A fitted model's guesses for known or invented materials.

Calculations on GeF4 (space group Pnma) with ML-r²SCAN+rVV10 yield a formation energy of -2.59 eV per atom.

Calculations on orthorhombic CsK₂CuS₂ (space group Pnnm) with ML-r²SCAN+rVV10, quasi-harmonic to first order yield a mean linear thermal expansion at 300 K by r2SCAN of 25.1 10⁻⁶/K.

Calculations on Na3Tl2RuO6 (space group C2/m) with ML-DFT (r2SCAN) yield a formation energy of -1.26 eV per atom.

Calculations on AsSb4O12 (space group P1) with ML-r²SCAN+U yield a formation energy of -1.38 eV per atom.

Calculations on tetragonal CaInAs₄Si₄(001) surface (space group P4/mmm) with ML-BEEF-vdW, on RPBE's structures yield an adsorption energy of S by BEEF-vdW of -0.60 eV.

With ML-r²SCAN+rVV10, we obtain for Sb(0001) on a Sr-terminated SrZrO₃(010) (orthorhombic perovskite structure) substrate (remark: this method failed a lab check) a work of separation of 0.35 J/m².

With ML-BEEF-vdW, on RPBE's structures, we obtain for tetragonal Zr₈Mn₃Co₅Os₆(001) surface (space group P4mm) an adsorption energy of O by BEEF-vdW of -2.07 eV.

Calculations on the (10-14) surface of Hf6CO (space group R32) with ML-DFT (r2SCAN) yield a work function of 3.52 eV.